Approximate values from a learned model for materials that may not exist.

## FeIrAu in Imm2
ML-r2SCAN results
localised surface plasmon Q factor (−ε1/ε2) for 633 nm light: 0.2

## Sr₂Pt₂In in C2/c
ML-r2SCAN results
localised surface plasmon Q factor (−ε1/ε2) for 633 nm light: 0.2

## Sc₂PdGa₂ in C2/m
ML-r2SCAN results
localised surface plasmon Q factor (−ε1/ε2) for 633 nm light: 0.3

## Hf2Ir3Sn2 in R3m
ML-r2SCAN results
localised surface plasmon Q factor (−ε1/ε2) for 633 nm light: 0.0

## La3Y2Hf5N10 in R3m
ML-r2SCAN results
localised surface plasmon Q factor (−ε1/ε2) for 633 nm light: 2.2

## Sr₃Pd₄Sn₂As₂ in P3̄m1
ML-r2SCAN results
localised surface plasmon Q factor (−ε1/ε2) for 633 nm light: 0.1

## Hf₃PtAl₃Si₂ in P6̄2m
ML-r2SCAN results
localised surface plasmon Q factor (−ε1/ε2) for 633 nm light: 0.0

## LaGaAg₂Zn in I4̄m2
ML-r2SCAN results
localised surface plasmon Q factor (−ε1/ε2) for 633 nm light: 0.7

## V₂Au₆Al in C2/m
ML-r2SCAN results
localised surface plasmon Q factor (−ε1/ε2) for 633 nm light: 0.1

## Sc₅PtAl₄ in P4/mmm
ML-r2SCAN results
localised surface plasmon Q factor (−ε1/ε2) for 633 nm light: 0.1

## Sr₅SbAu₂ in I4/mcm
ML-r2SCAN results
localised surface plasmon Q factor (−ε1/ε2) for 633 nm light: 0.1

## Pd₂Mn in C2/m
ML-r2SCAN results
localised surface plasmon Q factor (−ε1/ε2) for 633 nm light: 0.1

## Y₃Ag₄Cu₇ in Cm
ML-r2SCAN results
localised surface plasmon Q factor (−ε1/ε2) for 633 nm light: 0.8

## LaFePtGa2 in C2/m
ML-r2SCAN results
localised surface plasmon Q factor (−ε1/ε2) for 633 nm light: 0.2

## BaAu₂ZnAl in P4/nmm
ML-r2SCAN results
localised surface plasmon Q factor (−ε1/ε2) for 633 nm light: 0.6

## RhGeAuIn in F4̄3m
ML-r2SCAN results
localised surface plasmon Q factor (−ε1/ε2) for 633 nm light: 0.2